Estimated by a model fitted to DFT

Q: What does ML-estimated r2SCAN give for N on interstitial sites carrying total charge 0 in zinc-blende CdTe?
A: The hopping barrier for long-range diffusion is 0.84 eV.

Task: estimate the ML-estimated r2SCAN result for P substituting Ir and migrating via a Ir vacancy in Ir (fcc).
Answer: migration enthalpy 1.79 eV